# Surrogate-model predictions for real and hypothetical materials (not calculations)

At the ML-r2SCAN+rVV10 level, 1L-PdSe2/TaC(100) shows an unrelaxed work of separation W_sep of 1.5 J m-2.
According to ML-r2SCAN+rVV10, 1L-α-In2Se3 (octahedral In down)/Al(100) has an unrelaxed work of separation W_sep of 4.0 J m-2.
At the ML-r2SCAN+rVV10 level, 1L-PtS2/Pt3Sn(111) shows an unrelaxed work of separation W_sep of 1.2 J m-2.
At the ML-r2SCAN+rVV10 level, monolayer MoSe2 on TiSe2 shows an unrelaxed work of separation W_sep of 0.3 J m-2.
At the ML-r2SCAN+rVV10 level, 1L-PtTe2/PdTe2 shows an unrelaxed work of separation W_sep of 0.4 J m-2.
According to ML-r2SCAN+rVV10, 1L-SnSe/Cr(100) has an unrelaxed work of separation W_sep of 4.5 J m-2.
According to ML-r2SCAN+rVV10, 1L-MoSi2N4/Mo(111) has an unrelaxed work of separation W_sep of 0.5 J m-2.
At the ML-r2SCAN+rVV10 level, 1L-MoSSe (Se side down)/Ir(111) shows an unrelaxed work of separation W_sep of 1.2 J m-2.
According to ML-r2SCAN+rVV10, 1L-α-In2Se3 (tetrahedral In down)/TaS2 has an unrelaxed work of separation W_sep of 0.3 J m-2.
According to ML-r2SCAN+rVV10, monolayer WS2 on NiSi2(110) has an unrelaxed work of separation W_sep of 0.4 J m-2.
At the ML-r2SCAN+rVV10 level, monolayer MoSi2N4 on Td-MoTe2 shows an unrelaxed work of separation W_sep of 0.3 J m-2.
According to ML-r2SCAN+rVV10, 1L-SnO/1T-TaSe2 has an unrelaxed work of separation W_sep of 0.2 J m-2.
According to ML-r2SCAN+rVV10, 1L-MoTe2/Sb(0001) has an unrelaxed work of separation W_sep of 0.3 J m-2.
At the ML-r2SCAN+rVV10 level, 1L-MoS2/As(0001) shows an unrelaxed work of separation W_sep of 0.3 J m-2.
According to ML-r2SCAN+rVV10, 1L-BiOBr/CoSi2(111) has an unrelaxed work of separation W_sep of 0.3 J m-2.
According to ML-r2SCAN+rVV10, 1L-MoTe2/Re(0001) has an unrelaxed work of separation W_sep of 1.4 J m-2.